Machine-learning estimates for known or invented materials (not calculations)

1. SrAcNi2Au3C2 (P-43m): ML-DFT (r2SCAN) elastic shear modulus 36.0 GPa
2. CaRuIn4 (Pmma): ML-DFT (r2SCAN) elastic shear modulus 34.2 GPa